ML-r2SCAN with spin–orbit coupling predicts that Zn2BiAlTe5 (Cmc21) has a valence-band linear Rashba/Dresselhaus spin-splitting coefficient of 0.4698 eV Å. ML-r2SCAN predicts that Ni2CuSb (P21/m) has a σ_abs/V for a small spherical nanoparticle in water at λ = 700–1350 nm of 7.20 μm²/μm³.